Values estimated by a neural network for materials that may not exist

ML-DFT (r2SCAN) run on crystalline TaAlN2 in contact with a-ZrO2 (remark: a learned potential made the glass; this method failed a lab check) finished: effective gate work function φm,eff = 3.90 eV